# Values estimated by a neural network (not first-principles results)

When Ca3CuO4 (space group Pmmm) is calculated with ML-r2SCAN with spin–orbit coupling, the k-linear conduction-band spin-splitting coefficient is 0.0000 eV Å.